## potassium strontium bismuth oxide (K3Sr2BiO6) (C2/m, No. 12)
ML-r²SCAN shifted to the HSE06 gap results
efficiency of an ideal solar cell 0.5 μm thick by direct absorption: 2 %

## TlNaOsCl6 (C2)
ML-r²SCAN+rVV10 shifted to the HSE06 gap results
efficiency of an ideal solar cell 0.5 μm thick by direct absorption: 22 %

## ZrH2Te (R3m, No. 160)
ML-r²SCAN shifted to the HSE06 gap with spin–orbit coupling results
efficiency of an ideal solar cell 0.5 μm thick by direct absorption: 12 %

## NaMgAsCl6 (P312, No. 149)
ML-r²SCAN+rVV10 shifted to the HSE06 gap results
efficiency of an ideal solar cell 0.5 μm thick by direct absorption: 0 %